ML-DFT (r2SCAN) predicts that Nb5NiRu6 in Pn-3m has a plasma frequency of 3.1 eV.

ML-DFT (r2SCAN) predicts that Cu6Ga2Si3Ta5Zn4 in Pm has a plasma frequency of 3.0 eV.

ML-r2SCAN+rVV10 gives La4Rb3S14Sn3 in C2/m a plasma frequency of 0.8 eV.

ML-DFT (r2SCAN) gives B2CGd in Pbam a plasma frequency of 3.0 eV.